# Approximate values from a learned model for materials that may not exist (not simulated directly)

When Sr3BP3 (P4/mmm) (temperature: 300) is calculated with ML-DFT (r2SCAN), the directionally averaged lattice thermal conductivity κl at 300 K for a monoisotopic composition (Peierls–Boltzmann equation, r2SCAN) is 3.6 W/mK.

We ran an ML model of the study of a defect (r²SCAN, against HSE06's band edges) on a B_i center in tellurium dioxide (TeO2) (P2_12_12_1) (remark: further charges may be stable) and found that its defect formation energy for a midgap Fermi level, minimized over the allowed atomic chemical potentials is 2.20 eV.

When a H_i center in orthorhombic zirconium(IV) nitride is calculated with ML-r²SCAN with HSE06 band edges (remark: further charges may be stable), the donor level (0/+1) above Ev is 1.96 eV.

We ran ML-r²SCAN+rVV10 on amorphous La63Al37 oxynitride with 50% N (remark: a learned potential made the glass) and found that its mass density is 5.44 g/cm³.

We ran ML-r²SCAN+rVV10 on the 3C-Ag (111)/cubic NaF (100) interface (remark: this method failed a lab check) and found that its W_sep is 0.37 J/m2.

When Si–Sb–S glass (38 at.% Si, 31 at.% Sb and 31 at.% S) is calculated with ML-r²SCAN+D3 (remark: a learned potential made the glass), the E_form is -0.17 eV per atom.

We ran ML-DFT (r2SCAN) on the SrGe/ZnO (000-1) contact and found that its interface energy E_int is -1.95 J/m2.

We ran ML-DFT (r2SCAN) on B1 Be1 Zr1 (P-6m2) and found that its intraband plasma frequency is 5.13 eV.

When C18H15AlCl3P (P-1) is calculated with ML-r²SCAN+rVV10, the effective mass (holes) is 9.8 m_e.

When Mg1 S1 Se1 Zn1 (P3m1) is calculated with ML-r²SCAN+rVV10, the predicted electronic band gap is 2.44 eV.

When SrMgGaIn2 (I-4m2) is calculated with ML-DFT (r2SCAN), the intraband plasma frequency is 4.32 eV.

We ran ML-r²SCAN with HSE06 band edges on the Ru/diamond (110) contact (remark: this method failed a lab check) and found that its n-type barrier height is 4.31 eV.

When O26 P6 Sr10 (P-3) is calculated with ML-DFT (r2SCAN), the modulus of elasticity in shear is 39.8 GPa.

We ran ML-hybrid DFT (HSE06) on the Cd6 Cs1 Te8 Tl3 (10-18) surface (P-3m1) (from the bulk band edges) and found that its valence band maximum below the vacuum level is 4.80 eV.

When interstitial Li in ScVO4 (I41/a) is calculated with ML-hybrid DFT (HSE06) (remark: further charges may be stable), the donor level (0/+1) above Ev is 2.82 eV.

When N19 Nb1 Sc5 Ti10 (C2/m) is calculated with ML-DFT (r2SCAN), the E_f is -1.82 eV per atom.

We ran ML-DFT (r2SCAN) on the Al1 B1 La2 N4 (0001) surface (P-31m) and found that its valence band maximum below the vacuum level is 3.16 eV.

We ran ML-DFT (r2SCAN) on Al1 Be1 Ga1 N4 Si1 (I-4) and found that its E_f is -1.23 eV per atom.

When a Vac_P⁰ center in P16 Pd16 Sc3 Zr9 (P-42m) (phosphorus-rich environment) is calculated with ML-DFT (r2SCAN), the E_f is 1.67 eV.

We ran ML-r²SCAN with HSE06 band edges on the CoPt3/AlGaN2 (000-1) contact (remark: this method failed a lab check) and found that its n-type barrier height is 2.18 eV.

When the Ca1 Pt2 Sn2 (103) surface (I4/mmm) is calculated with ML-DFT (r2SCAN), the work function Φ is 4.09 eV.

When a Ga_Y center in Be2 N1 S2 Y1 (Cmc2_1) is calculated with ML-r²SCAN with HSE06 band edges (remark: further charges may be stable), the donor level (0/+1) above Ev is 0.45 eV.

When the Ga0.75In0.25Sb–Ga0.6875Al0.3125Sb heterointerface on a (001) InP substrate is calculated with ML-HSE06+SOC (remark: this method failed a lab check), the valence band offset of In0.25Ga0.75Sb with respect to Al0.3125Ga0.6875Sb is 0.24 eV.

When O4 Os1 Rb4 (I4/m) is calculated with ML-DFT (r2SCAN), the effective mass of electrons is 21.4 m_e.